Estimated by a model fitted to DFT

Task: estimate the ML-r2SCAN+rVV10 result for Fd-3m Mg₂GeO₄ (111) deposited on Fd-3m MgAl₂O₄ (111).
Answer: work of interfacial separation 4.73 J/m²